ML estimates for real and hypothetical materials (not calculations).

ML-r2SCAN+rVV10 run on Ag(110) contact to SnSe monolayer finished: rigid work of separation = 0.95 J m⁻²